According to ML-r2SCAN, from the Fermi surface, VNi₁₅Al₄ in P4/mmm has an average unscreened plasma frequency of 2.46 eV. At the ML-r²SCAN level, Th₅Pd₂Au in I4/mcm shows a plasma energy ħω_p of 2.70 eV. At the ML-r²SCAN level, HfPt₂Mg in I4̄m2 shows a plasma energy ħω_p of 4.40 eV. At the ML-r2SCAN+rVV10 level, Mo₂Se₃ in C2/m shows a plasma energy ħω_p of 1.49 eV. According to ML-r²SCAN, Lu₄TiSnN₂ in P6̄m2 has a plasma energy ħω_p of 2.94 eV. At the ML-r²SCAN level, La₉Ce₃Sc₄Nb₈ in R3m shows a plasma energy ħω_p of 1.95 eV. At the ML-r²SCAN level, Sc₄Al₁₂IrRh₃ in Cmcm shows a plasma energy ħω_p of 3.11 eV. According to ML-r²SCAN, Zr3V3InMo in Cmc21 has a plasma energy ħω_p of 1.85 eV. At the ML-r²SCAN level, Sc₂BiSi in Amm2 shows an intraband plasma energy at the r2SCAN level of 3.08 eV. At the ML-r²SCAN level, Ag₂Au₃Sn in Cmmm shows a plasma energy ħω_p of 6.85 eV. At the ML-r²SCAN level, Mo2Fe21B6 in P21/c shows a plasma energy ħω_p of 2.44 eV. At the ML-r²SCAN level, Zr₃Co₂Sr in Pm shows a plasma energy ħω_p of 1.88 eV.